{"compound": "(011̄) Mg₄CdSi₃Sb₂P₆ surface", "space_group": "P1̄", "method": "an ML model of the study of adsorption in HSE06+D4 (starting from r2SCAN's structures)", "energy of adsorption of OH from the D4-corrected HSE06 hybrid functional [eV]": -1.1}
{"compound": "(101̄) Hf₃TiN₂ surface", "space_group": "C2/m", "method": "an ML model of the study of adsorption in HSE06+D4 (starting from r2SCAN's structures)", "adsorption energy ΔE_H calculated with HSE06+D4 [eV]": -1.5}
{"compound": "(210) ZrRuSb surface", "space_group": "Pnma", "method": "an ML model of the study of adsorption in HSE06+D4 (starting from r2SCAN's structures)", "adsorption energy ΔE_F calculated with HSE06+D4 [eV]": -1.7}
{"compound": "(101̄2) Ti₃N surface", "space_group": "P3̄m1", "method": "ML-RPBE", "energy of adsorption of CH₃ (GGA-RPBE) [eV]": -0.4}